# A fitted model's guesses for possibly hypothetical materials (not simulated directly)

ML-r2SCAN meta-GGA predicts that SrPt2GeSi [P4/nmm] has a Poisson ratio of 0.36.
ML-r2SCAN meta-GGA predicts that cadmium selenite [Pnma] has a Poisson ratio of 0.32.
ML-r2SCAN meta-GGA gives Ti3LaCu2 [P4/mmm] a Poisson ratio of 0.30.
ML-r2SCAN meta-GGA predicts that La2Nb2Al [I4/mmm] has a Poisson ratio of 0.32.
ML-r2SCAN+rVV10 predicts that NaBi5S8 [F-43m] has a Poisson ratio of 0.43.
ML-r2SCAN+rVV10 predicts that Ba2AlTl5Hg7Sb4Pd3 [P-4m2] has a Poisson ratio of 0.37.
ML-r2SCAN meta-GGA predicts that Pt5GaAs2 [Immm] has a Poisson ratio of 0.40.
ML-r2SCAN meta-GGA predicts that Cr6Co5Si9P4 [P321] has a Poisson ratio of 0.23.
ML-r2SCAN meta-GGA gives ScZrMn4 [F-43m] a Poisson ratio of 0.13.
ML-r2SCAN meta-GGA predicts that Ba2Na2VIn3 [Cm] has a Poisson ratio of 0.27.
ML-r2SCAN meta-GGA predicts that MgPdP2O7 [Imma] has a Poisson ratio of 0.27.
ML-r2SCAN+rVV10 gives Cs3K9As4 [P-3] a Poisson ratio of 0.27.
ML-r2SCAN meta-GGA predicts that ordered CoGe0.5Si1.5 [R-3m] has a Poisson ratio of 0.35.
ML-r2SCAN meta-GGA gives lutetium orthoborate [P31] a Poisson ratio of 0.28.
ML-r2SCAN meta-GGA predicts that LaRu3Zn2 [P-3m1] has a Poisson ratio of 0.37.
ML-r2SCAN meta-GGA predicts that Sr4MgYCu4Ga2O14 [C2] has a Poisson ratio of 0.29.
ML-r2SCAN+rVV10 predicts that C18H14O3 [P-1] has a Poisson ratio of 0.32.
ML-r2SCAN meta-GGA predicts that Ti2Mn2Sn [P-1] has a Poisson ratio of 0.27.
ML-r2SCAN+rVV10 gives Nd6As2P3Te [C2/m] a Poisson ratio of 0.23.
ML-r2SCAN meta-GGA predicts that Ba2CdB6O12 [P-1] has a Poisson ratio of 0.32.
ML-r2SCAN meta-GGA predicts that IrPtSi2 [Pmc21] has a Poisson ratio of 0.29.
ML-r2SCAN meta-GGA predicts that LaPdPtGa [F-43m] has a Poisson ratio of 0.43.
ML-r2SCAN meta-GGA predicts that Ca2Ag9Zn3 [Fm-3m] has a Poisson ratio of 0.37.
ML-r2SCAN meta-GGA predicts that BaSrCa2Si4O12 [P1] has a Poisson ratio of 0.29.